Estimates, from a fitted model

For each compound: ML-estimated volume per atom V₀ [Å³/atom]; ML-estimated thermal conductivity [W/(m K)]; ML-estimated melting point [K]
SnGeO (P4/nmm, no. 129): 19.22 17.3 848
Al5MnAsH11O6: 11.31 3.87 921
Mg4N6O19: 11.86 3.18 707
VSe1.2S0.8: 18.96 2.98 1224
RbBS2O8: 13.93 2.37 784
PrY3S6: 23.2 1.62 1870
Nd7Se6Br9 (P2/c, no. 13): 30.1 0.95 1356
Mg2Sr2H2S2O11: 11.49 1.77 1225
SrHOF: 13.60 3.49 1119
Na2SmTa5O15: 12.42 1.58 1942
Si0.24Ge0.76: 22.0 24.4 1082
Ag2HgBr4 (silver tetrabromomercurate): 29.0 0.318 545
Ca2RbC2O6F: 13.80 1.46 1380
Cu8Te4OF2: 17.47 5.2 927
Zr7K6O2F30: 13.82 1.53 1026
SbS6IF6: 22.1 0.82 400
LaSn2: 28.6 11.8 1461
Er5Cl9O2: 22.4 1.43 1196
EuTeBrO3: 18.34 2.24 1198
Na2ZnSi: 23.4 2.35 919
ZrSb2O7 (P21/c): 12.17 9.0 1813
Ba3CeB: 44.7 1.34 904
Al2Re3Si3: 13.58 22.8 2082
Nb8Y3Cl3: 20.9 13.3 1689
LiSiAlPt (F-43m): 13.32 27.8 1465
Cr5PrIO11: 11.46 2.86 1956
Ir3MnC: 12.71 10.9 1713
Zr2Ce3P6O18F14: 14.59 2.36 1011
ZnEu2As2: 25.8 1.34 1553
RbCr5Te8: 26.4 1.22 1246
Zn3La12S20O7: 21.2 1.55 1621
Cu3H14Mo3N2O16: 10.14 1.34 652